Compound	Space group	Case	Theory	Remark	Result
Si0.34375Ge0.65625–Si0.96875Sn0.03125 heterointerface, coherently strained to (001)-oriented Si	-	-	ML-HSE06+SOC	this method failed a lab check	electron barrier from the first layer into the second layer -0.24 eV
Cu2Ti2O5	Cm, monoclinic	-	ML-DFT (r2SCAN)	without LO-TO splitting	ω_max(Γ) 784 cm^-1
In3CrCl6	R-3c, rhombohedral	-	ML-r2SCAN+U+rVV10	-	effective mass (holes) 1.00 m₀
B-type pentoxide-structured Ta2O5 (100)–Ce (001) interface	-	-	ML-r2SCAN+rVV10 with HSE06 band edges	-	barrier height ΦBn 0.58 eV
Pm-3m BaNbO3(110) on Pnma GeSe(100)	-	-	ML-r2SCAN+rVV10 with HSE06 band edges	this method failed a lab check	barrier height ΦBn 0.13 eV
TiP on an AlN (000-1) substrate	-	-	ML-r2SCAN with HSE06 band edges	this method failed a lab check	barrier height ΦBn 1.93 eV
RbC6O2Br4	P1, triclinic	-	ML-DFT (r2SCAN)	-	electron band mass 3.9 m₀
glassy La0.51Sc0.32Hf0.17O1.34N0.17	-	-	ML-r2SCAN+rVV10	a learned potential made the glass	mass density ρm 6.19 g cm⁻³
La2Co3	Cmce, orthorhombic	(010) facet	ML-DFT (r2SCAN)	-	specific surface energy 0.69 J/m²
C5H9N2O8Tb	C222_1, orthorhombic	-	ML-r2SCAN+rVV10	-	electron band mass 7.3 m₀
BaGeS3	C2/c, monoclinic	-	ML-r2SCAN+rVV10	without LO-TO splitting	ω_max(Γ) 455 cm^-1
NaAlF4 (010) (Cmcm)/Sb2TeSe2 (0001) (R3m) junction	-	-	ML-r2SCAN+rVV10 with HSE06 band edges	-	hole barrier from the film into the substrate -4.91 eV
chalcopyrite CdSiP2	-	phosphorus on the cadmium site	ML-r2SCAN with HSE06 band edges	further charges may be stable	(1+/0) donor level above the valence band 1.04 eV
BL IrOS	-	-	ML-r2SCAN+rVV10	this method failed a lab check	separation energy per unit area 0.472 J/m²
BaScBi	Cmcm, orthorhombic	-	ML-r2SCAN+rVV10	-	plasma frequency ωp 1.69 eV
Ca2CrRhSe6	P-1	(001) surface	ML-DFT (r2SCAN)	-	vacuum work function 5.01 eV
glassy GeO2-SiO2-MgO (molar ratio 64:24:12)	-	-	ML-DFT (r2SCAN)	a learned potential made the glass	zero-frequency dielectric constant 6.04
LaN (100) (Fm-3m)/CdSe (10-10) (P6_3mc) junction	-	-	ML-r2SCAN+rVV10 with HSE06 band edges	-	hole barrier from the film into the substrate 0.73 eV
Ti3Cu3SnMo2	P-42m, tetragonal	-	ML-DFT (r2SCAN)	without LO-TO splitting	ω_max(Γ) 292 cm^-1
KTaO3–SrZr0.5Ti0.5O3 heterointerface, coherently strained to (001)-oriented KTaO3	-	-	an ML model of a dielectric-dependent hybrid+SOC	this method failed a lab check	hole barrier from the first layer into the second layer 0.01 eV
Th3PO8	Immm, orthorhombic	-	ML-hybrid DFT (HSE06)	-	predicted energy gap 4.48 eV
bilayer NbNiTe5	-	-	ML-r2SCAN+rVV10	this method failed a lab check	separation energy per unit area 0.351 J/m²
Ba4GeO3	Cmcm, orthorhombic	-	ML-r2SCAN+U	-	formation enthalpy -2.22 eV/atom
GeSe	Pnma	Se on Ge's site, in the growth that favours it most	ML-r2SCAN+rVV10 with HSE06 band edges	further charges may be stable	formation energy (EF = Eg/2) 1.76 eV